Machine-learning estimates, not calculations

YAg(111) (Pm-3m)/Ni3P(110) (I-4) interface
functional: estimated r2SCAN+rVV10
work of separation (WoS): 2.75 J/m²

AuZn(110) (Pm-3m)/MgGeN2(010) (Pna21) interface
functional: estimated r2SCAN+rVV10
remark: this method failed a lab check: work of separation
work of separation (WoS): 1.81 J/m²

NbSe2(0001) (P63/mmc)/Ti2C(110) (Fd-3m) interface
functional: estimated r2SCAN+rVV10
work of separation (WoS): 2.67 J/m²

NbN(100) (Fm-3m)/CrB(010) (Cmcm) interface
functional: estimated r2SCAN+rVV10
work of separation (WoS): 3 J/m²

I4/mmm MoSi2(001) on Pm-3m BaNbO3(110)
functional: estimated r2SCAN+rVV10
work of separation (WoS): 1.68 J/m²

BaPd(010) (Cmcm)/V2GaC(0001) (P63/mmc) interface
functional: estimated r2SCAN+rVV10
work of separation (WoS): 1.66 J/m²

Pd(111) on top of Ti2N(110)
functional: estimated r2SCAN+rVV10
remark: this method has passed no lab check, and failed one on pairs that react
interfacial cleavage energy: 4.33 J/m²

ZrTe3(10-1) (P21/m)/Rb3AuO(110) (Pm-3m) interface
functional: estimated r2SCAN+rVV10
remark: this method failed a lab check: work of separation
work of separation (WoS): 0.7 J/m²

Cd(0001) on top of Sc-ended ScB2(0001)
functional: estimated r2SCAN+rVV10
remark: this method has passed no lab check, and failed one on pairs that react
interfacial cleavage energy: 2.15 J/m²

Pt(001) on top of LaAlO3(10−14)
functional: estimated r2SCAN+rVV10
remark: this method failed a lab check: a work of adhesion's change between two substrates
interfacial cleavage energy: 1.56 J/m²

Ca(001) on top of VSi-ended V3Si(001)
functional: estimated r2SCAN+rVV10
remark: this method has passed no lab check, and failed one on pairs that react
interfacial cleavage energy: 2.29 J/m²

ZrSi2(010) (Cmcm)/ThP(100) (Fm-3m) interface
functional: estimated r2SCAN+rVV10
work of separation (WoS): 1.91 J/m²

Ti(0001) on top of ε-TaN-structured TaN(11−20)
functional: estimated r2SCAN+rVV10
remark: this method has passed no lab check, and failed one on pairs that react
interfacial cleavage energy: 4.7 J/m²

ThNi2(10-11) (P6/mmm)/HoMg(110) (Pm-3m) interface
functional: estimated r2SCAN+rVV10
work of separation (WoS): 2.5 J/m²

I41/amd Mo2N(001) on P42/mnm RuO2(100)
functional: estimated r2SCAN+rVV10
work of separation (WoS): 3.63 J/m²

Pt(001) on top of Si-ended RuSi(111)
functional: estimated r2SCAN+rVV10
remark: this method has passed no lab check, and failed one on pairs that react
interfacial cleavage energy: 4.57 J/m²

TaNi3(010) (Pmmn)/ZrTe(10-10) (P-6m2) interface
functional: estimated r2SCAN+rVV10
work of separation (WoS): 2.16 J/m²

LaSeF(10-12) (P63/mmc)/RbSmO2(10-11) (R-3m) interface
functional: estimated r2SCAN+rVV10
work of separation (WoS): 0.9 J/m²

Au(110) (Fm-3m)/TiO(201) (C2/m) interface
functional: estimated r2SCAN+rVV10
work of separation (WoS): 2.74 J/m²

Mo(100) (Im-3m)/Sb2Te3(0001) (R-3m) interface
functional: estimated r2SCAN+rVV10
remark: this method failed a lab check: work of separation
work of separation (WoS): 2.67 J/m²

ZrSi2(010) (Cmcm)/Sr2Ge(001) (Pnma) interface
functional: estimated r2SCAN+rVV10
remark: this method failed a lab check: work of separation
work of separation (WoS): 1.83 J/m²

F-43m AlP(100) on R-3c AlF3(01-12)
functional: estimated r2SCAN+rVV10
work of separation (WoS): 0.62 J/m²

CuI(110) (F-43m)/CuInSe2(110) (I-42d) interface
functional: estimated r2SCAN+rVV10
work of separation (WoS): 0.72 J/m²

Bi2Ti4O11(100) (C2/c)/SrNb6O16(010) (Amm2) interface
functional: estimated r2SCAN+rVV10
work of separation (WoS): 0.84 J/m²

Be(0001) (P63/mmc)/TaN(100) (Fm-3m) interface
functional: estimated r2SCAN+rVV10
work of separation (WoS): 2.63 J/m²

SrSi6N8(010) (Imm2)/Ga2O3(01-12) (R-3c) interface
functional: estimated r2SCAN+rVV10
work of separation (WoS): 2.16 J/m²

PdHg(110) (P4/mmm)/AlSb(110) (F-43m) interface
functional: estimated r2SCAN+rVV10
remark: this method failed a lab check: work of separation
work of separation (WoS): 1.22 J/m²

Ni3Ge(110) (Pm-3m)/Ag(100) (Fm-3m) interface
functional: estimated r2SCAN+rVV10
work of separation (WoS): 2.75 J/m²

Sn(100) (I41/amd)/GaS(0001) (P63/mmc) interface
functional: estimated r2SCAN+rVV10
remark: this method failed a lab check: work of separation
work of separation (WoS): 0.31 J/m²

Pt2Te3(0001) (R-3m)/ZrC(100) (Fm-3m) interface
functional: estimated r2SCAN+rVV10
work of separation (WoS): 0.82 J/m²

BaPd(010) (Cmcm)/Ba2NF(10-14) (R-3m) interface
functional: estimated r2SCAN+rVV10
remark: this method failed a lab check: work of separation
work of separation (WoS): 0.45 J/m²

Hf3AlN(001) (Cmcm)/NiSb(10-11) (P63/mmc) interface
functional: estimated r2SCAN+rVV10
work of separation (WoS): 3.18 J/m²